Estimated by a model fitted to DFT

tetragonal Nb4N5(100)/cubic ThRh3(100) stack by ML-r2SCAN+rVV10 → interfacial work of separation 3.48 J m-2
orthorhombic antimony trisulfide (101)/orthorhombic LiC(101) stack by ML-r2SCAN+rVV10 → interfacial work of separation 0.37 J m-2
P63/mmc Ti2GaN(0001) on Cmcm YGe3(021) by ML-r2SCAN+rVV10 → interfacial work of separation 3.66 J m-2
tetragonal Na2HgO2(001)/trigonal lithium hexafluorozirconate (10-10) stack by ML-r2SCAN+rVV10 → interfacial work of separation 0.58 J m-2
rhombohedral Ba2BiSbO6(01-12)/cubic cesium lead bromide (100) stack by ML-r2SCAN+rVV10 → interfacial work of separation 0.97 J m-2
tetragonal tin(110)/tetragonal calcium peroxide (001) stack by ML-r2SCAN+rVV10 (remark: this method failed a lab check: work of separation) → interfacial work of separation 1.36 J m-2
hexagonal thulium(10-11)/hexagonal terbium(0001) stack by ML-r2SCAN+rVV10 → interfacial work of separation 2.04 J m-2
Ca(111) on Sr-ended SrZrO3(101) (orthorhombic perovskite structure) by ML-r2SCAN+rVV10 (remark: this method failed a lab check: a work of adhesion's change between two substrates) → interfacial work of separation 0.93 J m-2
orthorhombic tungsten ditelluride (001)/cubic nickel(100) stack by ML-r2SCAN+rVV10 → interfacial work of separation 1.6 J m-2
orthorhombic platinum monogermanide (001)/hexagonal hafnium(10-11) stack by ML-r2SCAN+rVV10 → interfacial work of separation 3.97 J m-2
Pm-3m TiRu(100) on P63/m Nb3Te4(10-10) by ML-r2SCAN+rVV10 → interfacial work of separation 2.36 J m-2
Pnma IrGe(001) on I41/amd TiO2(101) by ML-r2SCAN+rVV10 (remark: this method failed a lab check: work of separation) → interfacial work of separation 0.85 J m-2
palladium(001)/TiAl-terminated Ti3AlN(111) by ML-r2SCAN+rVV10 (remark: this method has passed no lab check, and failed one on pairs that react) → interfacial work of separation 5.22 J m-2
orthorhombic titanium monoboride (210)/tetragonal tantalum dioxide (110) stack by ML-r2SCAN+rVV10 → interfacial work of separation 2.34 J m-2
orthorhombic Pd7Se4(010)/hexagonal Ti2AlC(0001) stack by ML-r2SCAN+rVV10 → interfacial work of separation 4.19 J m-2
I4/mmm In(110) on I-4 ZnGa2S4(100) by ML-r2SCAN+rVV10 (remark: this method failed a lab check: work of separation) → interfacial work of separation 0.7 J m-2
Pnma SrGd2O4(001) on P-3m1 SrZn2P2(0001) by ML-r2SCAN+rVV10 → interfacial work of separation 0.82 J m-2
tetragonal Nb3B2(100)/orthorhombic CaTi2O4(010) stack by ML-r2SCAN+rVV10 → interfacial work of separation 3.16 J m-2
cubic YPt3(111)/orthorhombic silver sulfate (001) stack by ML-r2SCAN+rVV10 (remark: this method failed a lab check: work of separation) → interfacial work of separation 2.1 J m-2
tetragonal pentamolybdenum trisilicide (110)/rhombohedral diyttrium carbide (10-14) stack by ML-r2SCAN+rVV10 → interfacial work of separation 2.59 J m-2
F-43m AlP(111)A on Fd-3m C(111) by ML-r2SCAN+rVV10 → interfacial work of separation 3.16 J m-2
Im-3m Li(110) on I41/amd YSi2(103) by ML-r2SCAN+rVV10 → interfacial work of separation 1.72 J m-2
tetragonal zirconium dihydride (101)/cubic cobalt disilicide (110) stack by ML-r2SCAN+rVV10 → interfacial work of separation 2.78 J m-2
cubic YbIn(111)/hexagonal niobium diselenide (0001) stack by ML-r2SCAN+rVV10 → interfacial work of separation 1.59 J m-2
tantalum nitride (10-10) (P-6m2)/hexagonal scandium monotelluride (10-11) stack by ML-r2SCAN+rVV10 → interfacial work of separation 1.71 J m-2
cubic tantalum carbide (100)/cubic nickel disilicide (111) stack by ML-r2SCAN+rVV10 → interfacial work of separation 2.2 J m-2
I4/mmm SrGa4(103) on I4/mmm Sr4P2O(110) by ML-r2SCAN+rVV10 (remark: this method failed a lab check: work of separation) → interfacial work of separation 0.86 J m-2
Pm-3m ThTe(110) on Fm-3m KF(100) by ML-r2SCAN+rVV10 (remark: this method failed a lab check: work of separation) → interfacial work of separation 0.62 J m-2
I41md NbP(001) on P-6m2 TaN(10-10) by ML-r2SCAN+rVV10 → interfacial work of separation 3.73 J m-2
hexagonal Pt2Si3(0001)/trigonal Co2AlSi2(11-20) stack by ML-r2SCAN+rVV10 → interfacial work of separation 2.73 J m-2
cubic silver(110)/rhombohedral RbNdS2(10-14) stack by ML-r2SCAN+rVV10 (remark: this method failed a lab check: work of separation) → interfacial work of separation 0.83 J m-2
cubic molybdenum(110)/tetragonal copper indium telluride (110) stack by ML-r2SCAN+rVV10 (remark: this method failed a lab check: work of separation) → interfacial work of separation 2.19 J m-2